# Predictions of a model fitted to DFT (not calculations)

| Formula | Method | Remark | Result |
|---|---|---|---|
| amorphous 71.3Ta2O5-13.9Al2O3-14.8SiO2 (mol%) | ML-r2SCAN meta-GGA | a learned potential made the glass | predicted bandgap with tail states 3.65 eV |
| a-Si0.77Ta0.15Sc0.08O1.772N0.175 | ML-r2SCAN meta-GGA | a learned potential made the glass | predicted bandgap with tail states 3.26 eV |
| a-Ge35As34Se21Te10 | ML-HSE06 hybrid DFT | a learned potential made the glass | predicted E_gap (excl. tail states) 1.54 eV |
| a-Si0.76Y0.12Ti0.12O1.411N0.353 | ML-r2SCAN meta-GGA | a learned potential made the glass | predicted bandgap with tail states 2.40 eV |